At the ML-r²SCAN+rVV10 level, ordered Te0.5Se0.25S0.25As (space group Pmn2_1) shows a hole mass of 0.50 m_e.

According to ML-DFT (r2SCAN), Sc3Ga5 (space group Pnma) has a bulk modulus of 85 GPa.

At the ML-r²SCAN+rVV10 level, gallium calcium titanium oxide glass (Ca/(Ga+Ca+Ti) = 0.36, Ti/(Ga+Ca+Ti) = 0.19) (remark: a learned potential made the glass) shows a density of 4.04 g/cm³.

According to ML-DFT (r2SCAN), the (001) surface of Si2BN (space group Cmcm) has a surface energy of 1.56 J/m2.